compound	symmetry	case	method	remark	result
Im-3 IrP3(110) on Fm-3m GeTe(100)	-	-	ML-r2SCAN+rVV10	this method failed a lab check	work of separation 1.4 J/m²
CaRu<sub>2</sub>O<sub>5</sub>	Pbam	-	ML-HSE06 hybrid DFT	-	electronic permittivity 6.9
F-43m AlP(110) on Cm ScAl3N4(010) [wurtzite (11-20)]	-	-	ML-r2SCAN+rVV10 with HSE06 band edges	-	valence offset (film less substrate) 1.4 eV
ordered Cd<sub>0.2</sub>Zn<sub>0.8</sub>S	P3m1	-	ML-r2SCAN meta-GGA	-	mean electron effective mass 0.21 electron masses
Fm-3m KF(100) on Fm-3m Li2O(111)	-	-	ML-r2SCAN+rVV10 with HSE06 band edges	-	valence offset (film less substrate) -3.6 eV
pectolite (NaCa<sub>2</sub>Si<sub>3</sub>O<sub>8</sub>(OH))	-	Al-for-Si substitution (Al<sub>Si</sub>)	ML-HSE06 hybrid DFT	further charges may be stable	transition level above valence band (0/-1) 1.1 eV
Mg<sub>2</sub>Rh<sub>4</sub>InSn	P4/mmm	-	ML-r2SCAN meta-GGA	-	estimated band gap 0.0 eV
Fr<sub>4</sub>(N<sub>2</sub>)<sub>3</sub>	Fdd2	-	ML-r2SCAN meta-GGA	-	bulk modulus 16 GPa
interface of AlAs with In<sub>0.375</sub>Al<sub>0.0625</sub>Ga<sub>0.5625</sub>As<sub>0.625</sub>P<sub>0.375</sub>, coherently strained to (001)-oriented GaAs	-	-	ML-HSE06+SOC	this method failed a lab check	hole barrier from the first layer into the second -0.5 eV
NbVFeCl<sub>9</sub>	Pmc2<sub>1</sub>	-	ML-optB86b-vdW	-	estimated band gap 0.1 eV
In<sub>2</sub>Pt<sub>9</sub>Cu	P4/mmm	-	ML-r2SCAN meta-GGA	-	shear modulus 67 GPa
U3Nb2N6	Pnnm	(101) surface	ML-r2SCAN meta-GGA	-	work function 2.9 eV
BaTeO<sub>4</sub> (barium tellurate)	P2/c	-	ML-HSE06 hybrid DFT	-	electronic permittivity 3.2
crystalline CrCoN<sub>2</sub>/a-Al<sub>2</sub>O<sub>3</sub> interface, with 4.5 O/nm² at the interface	-	-	ML-r2SCAN meta-GGA	a learned potential made the glass	unrelaxed work of separation 2.5 J/m²
CeNi<sub>2</sub>Sn<sub>2</sub>(100) surface	P4/nmm	-	ML-r2SCAN meta-GGA	-	surface energy 1.1 J/m²
Sr<sub>24.6</sub>Si<sub>20.1</sub>O<sub>36.5</sub>N<sub>18.8</sub> glass	-	-	ML-HSE06 hybrid DFT	a learned potential made the glass	estimated gap with tail states 3.4 eV